Surrogate-model predictions

| crystal | system | method | remark | result |
|---|---|---|---|---|
| aluminum nitride | P–Nb complex (P_{N}–Nb_{Al}) | surrogate hybrid DFT (HSE06) | shallow levels aren't counted | ε(1-/2-) − Ev 5.54 eV |
| 4H-silicon carbide | Te–P complex (Te_{Si}–P_{Si}) | ML-estimated hybrid DFT (HSE06) | - | binding energy Eb (P_{Si}¹⁺ + Te_{Si}¹⁺ -> (P_{Si}–Te_{Si})²⁺, energy cost of separating the pair) -0.32 eV |